ML-r2SCAN+U+rVV10 gives IrGaTi2I5Br7 (P-31c, no. 163) (absolute temperature 300 K) a median free path of the heat carriers of 13.8 nm.
ML-r2SCAN meta-GGA predicts that GeRuTe (P2_1/c, no. 14) (absolute temperature 300 K) has a median free path of the heat carriers of 61 nm.
ML-r2SCAN+rVV10 predicts that SbLiSe3 (P21/m) (at 300 K) has a median free path of the heat carriers of 13.0 nm.
ML-r2SCAN meta-GGA predicts that Y2CuS2O12H4 (P2_1/c, no. 14) (absolute temperature 300 K) has a median free path of the heat carriers of 17.5 nm.
ML-r2SCAN+rVV10 gives ErSeF (Pmmn, no. 59) (absolute temperature 300 K) a median free path of the heat carriers of 26.5 nm.
ML-r2SCAN+rVV10 predicts that SnCa3Te2Se6S2 (I-4, no. 82) (absolute temperature 300 K) has a median free path of the heat carriers of 4.0 nm.
ML-r2SCAN+rVV10 gives AlZnMg6SbTe7 (Pma2, no. 28) (absolute temperature 300 K) a median free path of the heat carriers of 158 nm.
ML-r2SCAN meta-GGA gives ZnInGaSiP4 (I-42m) (at 300 K) a median free path of the heat carriers of 499 nm.
ML-r2SCAN meta-GGA gives RbHSeO3 (P-1, no. 2) (absolute temperature 300 K) a median free path of the heat carriers of 7.5 nm.
ML-r2SCAN meta-GGA gives Sc2CrN3 (Immm) (at 300 K) a median free path of the heat carriers of 73 nm.
ML-r2SCAN+U predicts that Mn2CaBaO6 (P6_3/mmc, no. 194) (absolute temperature 300 K) has a median free path of the heat carriers of 12.0 nm.
ML-r2SCAN meta-GGA gives BaSrF4 (I41/amd) (at 300 K) a median free path of the heat carriers of 34.1 nm.
ML-r2SCAN+rVV10 predicts that MgInScTe2Se (Cmcm) (at 300 K) has a median free path of the heat carriers of 4.1 nm.
ML-r2SCAN+U gives SrCa2MnNiO6 (R-3c) (at 300 K) a median free path of the heat carriers of 11.3 nm.
ML-r2SCAN+U gives Fe2Ga2MgSrO8 (C2, no. 5) (absolute temperature 300 K) a median free path of the heat carriers of 17.8 nm.
ML-r2SCAN meta-GGA gives RhAgGeS4 (Imma, no. 74) (absolute temperature 300 K) a median free path of the heat carriers of 73 nm.